Estimates from a network trained on simulations for real and hypothetical materials (not first-principles results).

a MoIr₃/AlGaSb₂ (001) Schottky junction was studied in ML-r²SCAN, where its interfacial energy σ equals 0.75 J/m2.
Within ML-r²SCAN, an YPd₃/Si (001) Schottky junction, with In segregation is found to have an interfacial energy σ of 0.12 J/m2.
Within ML-r²SCAN, a ScCo/Ga₂AsP (110) Schottky junction is found to have an interfacial energy σ of -0.25 J/m2.
Within ML-r²SCAN, Yb on In2AsP(001) is found to have an interfacial energy σ of -2.94 J/m2.
a ReO₃/N-terminated diamond (001) Schottky junction was studied in ML-r²SCAN, where its interfacial energy σ equals 1.27 J/m2.
Within ML-r²SCAN, an Au₂Bi/β-Ga₂O₃ (100) Schottky junction is found to have an interfacial energy σ of 1.03 J/m2.
a TaB/β-Ga₂O₃ (010) Schottky junction was studied in ML-r²SCAN, where its interfacial energy σ equals 2.15 J/m2.
ScAu on AlN(0001) was studied in ML-r²SCAN, where its interfacial energy σ equals 1.37 J/m2.
LaSe on 4H-SiC(000-1) was studied in ML-r²SCAN, where its interfacial energy σ equals 2.01 J/m2.
a VNi₃/InGaP₂ (001) Schottky junction was studied in ML-r²SCAN, where its interfacial energy σ equals 0.30 J/m2.
YIn3 on CdS(10-10) was studied in ML-r²SCAN, where its interfacial energy σ equals -0.64 J/m2.
a ScIr₂/GaAs (001) Schottky junction was studied in ML-r²SCAN, where its interfacial energy σ equals 0.41 J/m2.
a PtIn₂/AlSb (001) Schottky junction was studied in ML-r²SCAN, where its interfacial energy σ equals 0.52 J/m2.
Within ML-r²SCAN, Sr5Ge3 on diamond(111) is found to have an interfacial energy σ of 3.40 J/m2.
Within ML-r²SCAN, a MoSi₂/AlSb (110) Schottky junction is found to have an interfacial energy σ of 1.83 J/m2.
a BeAu/ZnO (0001) Schottky junction was studied in ML-r²SCAN, where its interfacial energy σ equals -2.75 J/m2.
Within ML-r²SCAN, LaPd5 on CdSe(000-1) is found to have an interfacial energy σ of -0.33 J/m2.
Pt2Ge on Si(001), with segregated Zr was studied in ML-r²SCAN, where its interfacial energy σ equals -0.57 J/m2.
Within ML-r²SCAN, Au on Ga2AsSb(001) is found to have an interfacial energy σ of 0.31 J/m2.
Within ML-r²SCAN, Nb5Si3 on Ge(111) is found to have an interfacial energy σ of 1.20 J/m2.
Within ML-r²SCAN, a ScPd/Si (001) Schottky junction, with Se segregation is found to have an interfacial energy σ of 0.10 J/m2.
a WB₂/AlGaAs₂ (001) Schottky junction was studied in ML-r²SCAN, where its interfacial energy σ equals 1.85 J/m2.
an Er₃Si₅/c-BN (001) Schottky junction was studied in ML-r²SCAN, where its interfacial energy σ equals 2.86 J/m2.
a NiSi/ZnSe (110) Schottky junction was studied in ML-r²SCAN, where its interfacial energy σ equals 1.57 J/m2.